Estimates, from a fitted model

Columns: ML-estimated linear thermal expansion coefficient [×10⁻⁶ K⁻¹]; ML-estimated modulus of compression [GPa]
HfCo4P2 11 205
C2/c CsYb(WO4)2 10 94
CSmZr2 6.7 93
Ba2As0.9Bi1.1O5 15 50
AlN5O14 26 16.2
Mg0.35Ga1.65O3 6.0 163
Eu0.5Ca0.5 intermetallic 25 14.7
ZrSi0.53N0.47 8.0 175